1. Ag$_{2}$GaCrF$_{8}$(010) slab in Cmmm, from the bulk band edges: ML-HSE06 hybrid DFT ionization potential 6.75 eV